# Neural-network predictions for materials that may not exist (not first-principles results)

At the ML-r²SCAN level, RhHfGe2 (I4/mmm) shows a bulk modulus K of 151 GPa.
According to ML-r2SCAN+rVV10, LiCa₂TlO₄ (112̄0) (P6̄m2, #187) has a surface energy σ of 0.98 J/m².
At the ML-r2SCAN with hybrid band edges level, Ga₂AsP with an a-Si₂Ta₂O₉ overlayer (remark: a learned potential made the glass; this method failed a lab check) shows a barrier height for electrons going from the semiconductor to the insulator of 1.22 eV.
At the ML-r2SCAN+rVV10, without spin-orbit coupling, over all directions level, ZnInAs₅Se₄S₃ (P2₁, #4) shows a me* of 0.78 m₀.
At the ML model of a dielectric-dependent hybrid + SOC level, the LaScO₃/BiInO₃ heterojunction on a (001) KNbO₃ substrate (remark: this method failed a lab check) shows a barrier height for holes going from the first layer to the second layer of -0.87 eV.
At the ML-r2SCAN+rVV10 with HSE06 band edges level, Ga(010)/Li₂O(110) shows an electron barrier height of 3.26 eV.
At the ML-r²SCAN level, Li3Sb4O12 (Im-3m) shows a G of 86 GPa.
According to ML-HSE, CsNdBi₂Sb₄Te₃O₂₄ (P3̄1m, #162) (remark: 4f levels left out) has an estimated energy gap of 3.95 eV.
At the ML-r2SCAN+rVV10 level, fcc Cu(100) covered by cubic SrO(100), coincidence cell 3 (remark: this method failed a lab check) shows a work of separation of 1.01 J/m².
According to ML-r2SCAN+rVV10, NaScMoS₂O₁₁ (C2/m, #12) has an estimated energy gap of 3.02 eV.
According to ML-r2SCAN+rVV10, NiAl(110)/LiGaO₂(010) (remark: this method failed a lab check) has a work of separation of 1.43 J/m².
According to ML-r²SCAN, Gd₄Ru₆O₁₉ (I23, #197) has a plasma frequency ωp of 0.79 eV.
According to ML-r²SCAN, CrMnPt₂ (P4/mmm, #123) has a plasma frequency ωp of 4.08 eV.
According to ML-r2SCAN+rVV10 with HSE06 band edges, Mo(110)/Hf-terminated SrHfO₃(101) has an electron barrier height of 2.08 eV.
According to ML-r²SCAN, the CdTe(110)–TaIr interface has a γ_int of 1.34 J/m².
According to ML-r²SCAN, a-ZnSbSe (atomic ratio Zn:Sb:Se = 9:16:75) (remark: a learned potential made the glass) has a total dielectric constant (electronic + ionic) of 16.4.
At the ML-HSE level, Y₂Hf₂O₇ (011̄) (P1̄, #2) (from the bulk band edges) shows an ionization energy of 7.49 eV.
According to ML-r2SCAN+rVV10, a-TiAsPSe (atomic ratio Ti:As:P:Se = 17:21:19:43) (remark: a learned potential made the glass) has a volumetric mass density of 4.14 g/cm³.
According to ML-r2SCANh, LuP₃O₉ (Cc, #9) has an estimated energy gap of 7.20 eV.
According to ML-r2SCAN with HSE06 band edges, the point defect Cr_Mg in Mg₄CdS₅ (I4̄m2, #119) (remark: further charges may be stable) has a (1+/0) CTL above the VBM of 1.52 eV.
According to ML-r2SCAN with hybrid band edges, GaN with an a-Zr₀.₉Hf₀.₁O₁.₂₂N₀.₅₂ overlayer (remark: a learned potential made the glass; this method failed a lab check) has a barrier height for electrons going from the semiconductor to the insulator of 0.63 eV.
At the ML-r2SCAN+rVV10 with HSE06 band edges level, rhombohedral Bi₄Te₃(101̄4) contacted by tetragonal Cr₅B₃(112) (remark: this method failed a lab check) shows an electron barrier height of 0.00 eV.
At the ML-HSE level, the (010) surface of NH4HCO2 (Pc) (from the bulk band edges) shows an ionization energy of 6.93 eV.
At the ML-r²SCAN level, SrAl₈Si₂Ge₃O₂₃ (P6₃mc, #186) shows a r2SCAN-BTE orientationally averaged lattice thermal conductivity at 300 K in the isotopically pure limit of 6.4 W/m·K.